Machine-learning estimates, not calculations

Task: estimate the estimated r2SCAN+rVV10 result for a Ca2Ge(001)/ZnO2H2(001) junction.
Answer: work of separation 1.5 J/m²

Task: estimate the estimated r2SCAN+rVV10 result for a Ti3Ge(110)/BaSnF6(10-10) junction (remark: this method failed a lab check: work of separation).
Answer: work of separation 1.92 J/m²

Q: What does estimated r2SCAN+rVV10 give for P-43n Ag3PO4(100) on R-3 Ba2BiSbO6(01-12)?
A: The work of separation is 1.29 J/m².

Task: estimate the estimated r2SCAN+rVV10 result for an YSe(100)/SnF4(001) junction (remark: this method failed a lab check: work of separation).
Answer: work of separation 4.44 J/m²

Task: estimate the estimated r2SCAN+rVV10 result for a Bi4Si3O12(100)/hexagonal CdSe(11-20) junction.
Answer: work of separation 0.36 J/m²

Task: estimate the estimated r2SCAN+rVV10 result for CuPd(110) on top of SrF2(110) (remark: this method failed a lab check: a work of adhesion's change between two substrates).
Answer: work of separation 0.56 J/m²

Task: estimate the estimated r2SCAN+rVV10 result for Pm-3m VTc(100) on Im-3m Fe(110).
Answer: work of separation 5.31 J/m²

Q: What does estimated r2SCAN+rVV10 give for an YB12(111)/TcP3(100) junction (remark: this method failed a lab check: work of separation)?
A: The work of separation is 2.74 J/m².

Q: What does estimated r2SCAN+rVV10 give for a Bi2O2Se(101)/Pb2ZrTiO6(110) [perovskite (100)] junction?
A: The work of separation is 0.92 J/m².

Q: What does estimated r2SCAN+rVV10 give for a TiSi2(021) (Cmcm)/tetragonal ZrO2(100) junction (remark: this method failed a lab check: work of separation)?
A: The work of separation is 1 J/m².

Task: estimate the estimated r2SCAN+rVV10 result for a MnS(100)/MgIn2S4(100) junction.
Answer: work of separation 0.65 J/m²

Task: estimate the estimated r2SCAN+rVV10 result for I4/mcm Fe2B(211) on Cmc21 BaMgF4(010) (remark: this method failed a lab check: work of separation).
Answer: work of separation 0.43 J/m²

Q: What does estimated r2SCAN+rVV10 give for an Er(0001)/Nb3Au(111) junction?
A: The work of separation is 3.39 J/m².

Q: What does estimated r2SCAN+rVV10 give for C2/m Ni3Sn4(100) on Im-3m Fe(110)?
A: The work of separation is 3.29 J/m².

Q: What does estimated r2SCAN+rVV10 give for a cubic SrZrO3(110)/BAs(110) junction?
A: The work of separation is 1.37 J/m².

Q: What does estimated r2SCAN+rVV10 give for a hexagonal La(0001)/NbTe2(20-1) junction?
A: The work of separation is 2.12 J/m².